Machine-learning estimates, not calculations

ML-predicted HSE06 run on monoclinic ZrO2, Na_Zr-V_O pair finished: fixed-charge binding energy for Na_Zr(-1) + v_O(+2) → Na_Zr–v_O(+1) = 1.33 eV
surrogate HSE06 run on monoclinic HfO2, beryllium atom at an interstitial site beside a niobium atom occupying a hafnium site finished: reaction energy gain for Nb_Hf(-1) + Be_i(+2) → Nb_Hf–Be_i(+1) = 1.1 eV
surrogate HSE06 run on InGaZnO4 (P2/m), O atom at an interstitial site beside La replacing a Ga atom, an ordered alloy finished: fixed-charge binding energy for La_Ga(0) + O_i(+1) → La_Ga–O_i(+1) = 0.38 eV
ML-estimated HSE06 run on rock-salt MgO, complex of S in place of one O atom and Ti substituting for Mg finished: binding energy, neutral complex from neutral partners = 0.45 eV